Within an ML model of a dielectric-dependent hybrid+SOC, the NaTaO₃–KTa₀.₅Nb₀.₅O₃ heterointerface (substrate: GdScO₃(001)) (remark: this method failed a lab check) is found to have a valence band offset of the first layer with respect to the second layer of -0.10 eV.
the BaHf₀.₅Sn₀.₅O₃–La₀.₅Y₀.₅LuO₃ heterointerface (substrate: KTa₀.₂₅Nb₀.₇₅O₃(001)) was studied in an ML model of a dielectric-dependent hybrid+SOC (remark: this method failed a lab check), where its valence band offset of the first layer with respect to the second layer equals -1.03 eV.
the PbZr₀.₂₅Ge₀.₇₅O₃–SrGeO₃ heterointerface (substrate: SrZrO₃(001)) was studied in an ML model of a dielectric-dependent hybrid+SOC (remark: this method failed a lab check), where its valence band offset of the first layer with respect to the second layer equals 0.46 eV.
Within an ML model of a dielectric-dependent hybrid+SOC, the K₀.₅Ag₀.₅NbO₃–PbSnO₃ heterointerface (substrate: SrTiO₃(001)) (remark: this method failed a lab check) is found to have a valence band offset of the first layer with respect to the second layer of -0.06 eV.
Within an ML model of a dielectric-dependent hybrid+SOC, the AgTaO₃–PbTiO₃ heterointerface (substrate: LaInO₃(001)) (remark: this method failed a lab check) is found to have a valence band offset of the first layer with respect to the second layer of -0.45 eV.
the β-Al₁.₅In₀.₅O₃–β-Ga₂O₃ heterointerface (substrate: β-Al₁.₅Ga₀.₅O₃(001)) was studied in an ML model of a dielectric-dependent hybrid+SOC (remark: this method failed a lab check), where its valence band offset of the first layer with respect to the second layer equals -0.15 eV.
the LaAl₀.₅Sc₀.₅O₃–K₀.₅Na₀.₅TaO₃ heterointerface (substrate: AgSbO₃(001)) was studied in an ML model of a dielectric-dependent hybrid+SOC (remark: this method failed a lab check), where its valence band offset of the first layer with respect to the second layer equals 0.13 eV.
Within an ML model of a dielectric-dependent hybrid+SOC, β-AlGaO3/β-In0.25Ga1.75O3 on β-Al0.5In0.5GaO3(−201) (remark: this method failed a lab check) is found to have a valence band offset of the first layer with respect to the second layer of -0.19 eV.
Within an ML model of a dielectric-dependent hybrid+SOC, K0.5Na0.5NbO3/LaAlO3 on KTaO3(001) (remark: this method failed a lab check) is found to have a valence band offset of the first layer with respect to the second layer of 0.04 eV.
the La₀.₅Y₀.₅Al₀.₅Sc₀.₅O₃–PbTiO₃ heterointerface (substrate: Ba₀.₅Pb₀.₅SnO₃(001)) was studied in an ML model of a dielectric-dependent hybrid+SOC (remark: this method failed a lab check), where its valence band offset of the first layer with respect to the second layer equals -1.08 eV.
the β-Al₀.₇₅Ga₁.₂₅O₃–β-Al₀.₅In₀.₅GaO₃ heterointerface (substrate: β-Al₀.₅Ga₁.₅O₃(010)) was studied in an ML model of a dielectric-dependent hybrid+SOC (remark: this method failed a lab check), where its valence band offset of the first layer with respect to the second layer equals -0.24 eV.
the AgNbO₃–KNbO₃ heterointerface (substrate: LaScO₃(001)) was studied in an ML model of a dielectric-dependent hybrid+SOC (remark: this method failed a lab check), where its valence band offset of the first layer with respect to the second layer equals 0.52 eV.
Within an ML model of a dielectric-dependent hybrid+SOC, the β-Ga₂O₃–β-Sc₀.₅Ga₁.₅O₃ heterointerface (substrate: β-Al₀.₇₅Ga₁.₂₅O₃(2̄01)) (remark: this method failed a lab check) is found to have a valence band offset of the first layer with respect to the second layer of 0.00 eV.
Within an ML model of a dielectric-dependent hybrid+SOC, β-Al0.25In0.25Ga1.5O3/β-Al1.5Ga0.5O3 on β-Ga2O3(010) (remark: this method failed a lab check) is found to have a valence band offset of the first layer with respect to the second layer of 0.14 eV.
the β-Al₀.₅In₀.₅GaO₃–β-Al₁.₅In₀.₂₅Ga₀.₂₅O₃ heterointerface (substrate: β-Al₁.₂₅In₀.₂₅Ga₀.₅O₃(010)) was studied in an ML model of a dielectric-dependent hybrid+SOC (remark: this method failed a lab check), where its valence band offset of the first layer with respect to the second layer equals 0.46 eV.
Within an ML model of a dielectric-dependent hybrid+SOC, the β-Ga₂O₃–β-Y₀.₇₅La₁.₂₅O₃ heterointerface (substrate: β-Al₀.₇₅In₀.₂₅GaO₃(010)) (remark: this method failed a lab check) is found to have a valence band offset of the first layer with respect to the second layer of -0.16 eV.
the Ca₀.₅Pb₀.₅HfO₃–LaGaO₃ heterointerface (substrate: Sr₀.₅Pb₀.₅TiO₃(001)) was studied in an ML model of a dielectric-dependent hybrid+SOC (remark: this method failed a lab check), where its valence band offset of the first layer with respect to the second layer equals 1.22 eV.
Within an ML model of a dielectric-dependent hybrid+SOC, the β-Al₁.₂₅Ga₀.₇₅O₃–β-Al₀.₇₅Ga₁.₂₅O₃ heterointerface (substrate: β-Al₀.₇₅In₀.₂₅GaO₃(001)) (remark: this method failed a lab check) is found to have a valence band offset of the first layer with respect to the second layer of -0.14 eV.
the KTaO₃–NaTa₀.₂₅Sb₀.₇₅O₃ heterointerface (substrate: Ca₀.₅Pb₀.₅SnO₃(001)) was studied in an ML model of a dielectric-dependent hybrid+SOC (remark: this method failed a lab check), where its valence band offset of the first layer with respect to the second layer equals 0.34 eV.
Within an ML model of a dielectric-dependent hybrid+SOC, the β-Ga₂O₃–β-In₀.₅Ga₁.₅O₃ heterointerface (substrate: β-Al₀.₂₅In₀.₂₅Ga₁.₅O₃(010)) (remark: this method failed a lab check) is found to have a valence band offset of the first layer with respect to the second layer of -0.02 eV.
Within an ML model of a dielectric-dependent hybrid+SOC, the KTa₀.₂₅Sb₀.₇₅O₃–KTaO₃ heterointerface (substrate: BaSn₀.₂₅Ti₀.₇₅O₃(001)) (remark: this method failed a lab check) is found to have a valence band offset of the first layer with respect to the second layer of -0.26 eV.
the NaSbO₃–PbSnO₃ heterointerface (substrate: LaScO₃(001)) was studied in an ML model of a dielectric-dependent hybrid+SOC (remark: this method failed a lab check), where its valence band offset of the first layer with respect to the second layer equals -0.97 eV.
the β-AlGaO₃–β-Al₁.₅Ga₀.₅O₃ heterointerface (substrate: β-Al₀.₅In₀.₅GaO₃(001)) was studied in an ML model of a dielectric-dependent hybrid+SOC (remark: this method failed a lab check), where its valence band offset of the first layer with respect to the second layer equals 0.20 eV.